At the ML-r2SCAN+rVV10 level, I4/mmm La$_{2}$BiO$_{2}$(101) covered by Pmn2$_{1}$ Cu$_{2}$ZnSiS$_{4}$(010) (remark: this method failed a lab check) shows a work of interfacial separation of 0.75 J m-2.
At the ML-r2SCAN+rVV10 with HSE06 band edges level, Fm-3m ThN(100) on P63/mmc LaSeF(0001) (remark: this method failed a lab check) shows a φ$_{Bn}$ of -0.27 eV.
According to ML-r²SCAN, Hf$_{2}$Al$_{3}$PdMg$_{3}$ (P-62m, hexagonal) has an estimated energy band gap of 0.00 eV.
At the ML-r2SCAN+rVV10 level, N$_{2}$H$_{8}$SO$_{4}$ (C2/m, monoclinic) shows a hole effective mass of 12.3 m_0.
According to ML-r2SCAN+rVV10, Bi$_{3}$GaO$_{6}$ (P2$_{1}$/m, monoclinic) has a formation energy of -1.46 eV per atom.
According to ML-r2SCAN+rVV10, the (051) surface of Cd2BeS3 (Imm2) has an IP of 6.40 eV.
At the ML-r²SCAN level, the (101) surface plane of CsRb2LiGe2Si2 (Pnma) shows an IP of 2.49 eV.
At the ML-r2SCAN+rVV10 with HSE06 band edges level, the As(01-12)–1L-PdSe$_{2}$ interface (remark: this method failed a lab check) shows a φ$_{Bn}$ of 0.88 eV.